Estimates, from a fitted model

Columns: ML-estimated atomic volume [Å³]; ML-estimated tensile modulus [GPa]
Cs₁₃FeGe₃S₁₆ is 34.7, 19.9
Ba₂BN₂F is 19.24, 44.6
TlTi₂NaO₆ is 11.55, 170
weberite-type Gd₃TaO₇ (C222₁, no. 20) is 13.70, 193
Na₂HgP₄O₁₂ is 12.88, 61
CeTlNi is 21.6, 81
Rb2Ca2Be3F12 is 14.21, 54
CdH6Si6INSe3 is 20.2, 25.8
Cs₃As₂N₃O₉Au₆ is 20.3, 26.6
Ca₂In₂SiSe₇ is 26.5, 44.8
Mg₄SiTeBr₂O₇ is 14.97, 89
BaAgB7O12 is 11.62, 72
CeBWO₆ is 12.38, 131
Lu₀.₉₄Re₀.₀₆Ag₂ is 20.0, 98
PH₁₀C₂N₂ClSe₂ is 12.01, 17.9
ErCuW₂BrO₆ is 14.53, 101